Estimated by a model fitted to DFT

crystal & symmetry & case & functional & remark & result \\
\hline
polar orthorhombic HfO2 & - & one Na atom in an interstitial position paired with Sr at a site normally held by Hf at nearest-neighbour distance & ML-predicted HSE06 & shallow levels aren't counted & transition level for +2/+1 relative to the VBM 0.54 eV \\
corundum (Al2O3) & - & Zn on the Al sublattice and the Cr_i defect side by side & surrogate HSE06 & shallow levels aren't counted & ε(+2/+1) above the valence band maximum 2.19 eV \\
wurtzite BeO & - & interstitial Sb atoms with charge +3 & ML-HSE06 & - & diffusion barrier 2.77 eV \\
C & Fd-3m & complex of boron on the carbon site and substitutional silicon on the carbon sublattice & ML-HSE06 & - & energy released by the reaction B_C(-1) + Si_C(0) + 2 h⁺ → B_C–Si_C(+1) 0.58 eV \\
SiO2 & P3221 & Zr migration by the interstitial mechanism, α-quartz, charge +4 & estimated HSE06 & - & rate-limiting migration barrier 1.03 eV \\
4H-SiC & P63mc & Lu on C's site next to Si on C's site & estimated HSE06 & shallow levels aren't counted & position of the 0/-1 level above the VBM 2.38 eV \\
HfZrO4 & Pc & Na_Zr-W_Hf pair, an ordered alloy & ML-predicted HSE06 & shallow levels aren't counted & +2/+1 thermodynamic level below the CBM 4.99 eV \\
monoclinic ZrO2 & - & Ge interstitial [+2] & estimated r2SCAN & - & rate-limiting migration barrier 2.87 eV \\
wurtzite GaN & - & one H atom in an interstitial position next to interstitial Fe & ML-predicted HSE06 & shallow levels aren't counted & transition level for +1/0 relative to the VBM 2.36 eV \\
anatase TiO2 & - & one Sn atom in place of a host Ti atom next to F on the O sublattice & surrogate HSE06 & - & binding energy (positive if they attract) (Fermi level at mid-gap) -0.03 eV \\
rhombohedral perovskite LaAlO3 & - & Y substituting for La beside a Na atom occupying a La site & ML-HSE06 & - & fixed-charge binding energy (q = +1) 0.24 eV \\
zinc-blende InP & - & Y at a site normally held by In adjacent to the As-on-In substitution & ML-HSE06 & - & pair binding energy for a Fermi level at mid-gap 0.16 eV \\
wurtzite AlN & - & Ge on Al's site next to Na on Al's site & ML-predicted HSE06 & - & energy lowering upon pairing, Ge_Al(-1) + Na_Al(-2) → Ge_Al–Na_Al(-3) -0.5 eV \\